Surrogate-model predictions

wurtzite GaN, V_Ga-N_i complex by ML-estimated HSE06 (remark: shallow levels aren't counted) -> ε(0/-1) above the valence band maximum 2.23 eV
HfZrO4 (Pc), La replacing a Zr atom paired with Mn at a Zr site, an ordered alloy by ML-HSE06 -> pair binding energy for a Fermi level at the host's own trapped hole's level 0.1 eV
ZnTe, +1 state of H interstitial, zinc-blende by ML-predicted r2SCAN -> migration barrier 0.51 eV
C (Fd-3m), 0 state of vacancy-assisted Zn on C sites (with V_C), diamond-cubic by ML-predicted r2SCAN -> migration barrier 8.84 eV
bulk hexagonal BN, nearest-neighbour pair of Ga on the B sublattice and interstitial Fe by ML-HSE06 -> fixed-charge binding energy for Ga_B(0) + Fe_i(+2) → Ga_B–Fe_i(+2) 0.58 eV
rutile SnO2, Sc on the Sn sublattice directly beside C at a site normally held by Sn by ML-estimated HSE06 -> binding energy (positive if they attract) (C_Sn(+1) + Sc_Sn(0) → C_Sn–Sc_Sn(+1)) 1.19 eV
HfO2 (Pca21), Ag migration by the interstitial mechanism, polar orthorhombic, charge +2 by estimated r2SCAN -> rate-limiting migration barrier 1.78 eV
zinc-blende ZnSe, In substituting for Zn directly beside Ga occupying one Zn site by ML-predicted HSE06 -> binding energy when E_F lies at the valence band's top -0.24 eV
tetragonal SrTiO3 (I4/mcm), nearest-neighbor pair of interstitial Cl and substitutional Ca on the Ti sublattice by estimated HSE06 -> energy lowering upon pairing, Ca_Ti(-2) + Cl_i(0) → Ca_Ti–Cl_i(-2) 0.35 eV
4H-SiC, interstitial Ni as a nearest neighbour of a single C vacancy by estimated HSE06 -> pair binding energy (v_C(+2) + Ni_i(0) → v_C–Ni_i(+2)) 1.4 eV
α-Al2O3, oxygen vacancy beside sulfur at an oxygen site by estimated HSE06 -> binding energy for E_F pinned at the valence band's top -1.38 eV
hexagonal La2O3, Mn interstitial as a nearest neighbour of the Mg-on-La substitution by ML-predicted HSE06 -> fixed-charge binding energy for Mg_La(-1) + Mn_i(+2) → Mg_La–Mn_i(+1) 1.09 eV
β-Ga2O3, complex of substitutional hafnium on the gallium sublattice and molybdenum in place of one gallium atom by ML-predicted HSE06 (remark: shallow levels aren't counted) -> E(+3/+2) − E_VBM 1.69 eV
alpha-quartz SiO2 (P3221), first-neighbour pair formed by Sn on the Si sublattice and the Si monovacancy by ML-HSE06 (remark: shallow levels aren't counted) -> ε(0/-1) above the valence band maximum 3.19 eV
diamond cubic elemental silicon, pair made of substitutional Ge and a vanadium interstitial by ML-HSE06 -> E_bind (> 0 is attractive) for Ge_Si× + vanadiumᵢ•• -> (Ge_Si–vanadiumᵢ)•• 0.01 eV
Si2N2O (Cmc21), Hf migration by the interstitial mechanism, orthorhombic, charge +4 by ML-estimated r2SCAN -> migration barrier 1.52 eV
hafnon, HfSiO4, nearest-neighbour configuration of Sn occupying one Hf site and the Ge-on-Si substitution by estimated HSE06 -> binding energy for Ge_Si(+1) + Sn_Hf(0) → Ge_Si–Sn_Hf(+1) 0.08 eV
monoclinic ZrO2, In_Zr substitution next to a Ni atom at an interstitial site by estimated HSE06 (remark: shallow levels aren't counted) -> 0/-1 level below the conduction band minimum 1.79 eV
In0.5Ga0.5As, with In and Ga in alternate (001) planes (the real alloy is mostly random), P_As-Na_i pair by surrogate HSE06 -> binding energy with the Fermi level at the conduction band's bottom -0.04 eV
rock-salt MgO, nearest-neighbor pair of La substituting for Mg and an Al_Mg substitution by ML-estimated HSE06 -> binding energy of the neutral pair 0.16 eV
rutile GeO2, Sr_Ge substitution paired with Zn replacing a Ge atom by ML-estimated HSE06 -> binding energy (positive if they attract) (Fermi level at the valence band's top) 1.11 eV
ZrN (Fm-3m), Sb hopping via vacancies, rock-salt, on Zr's site, paired with a vacancy of Zr by surrogate r2SCAN -> migration energy 3.38 eV
zinc-blende InP, substitutional C on the P sublattice next to a La atom occupying an In site by ML-HSE06 -> binding energy of the complex formed via C_P(-1) + La_In(0) → C_P–La_In(-1) 0.15 eV
bixbyite In2O3 (Ia-3), complex of the O_i defect and substitutional Mn on the In site at nearest-neighbour separation by ML-estimated HSE06 -> energy released by the reaction Mn_In(+1) + O_i(+1) → Mn_In–O_i(+2) 0.31 eV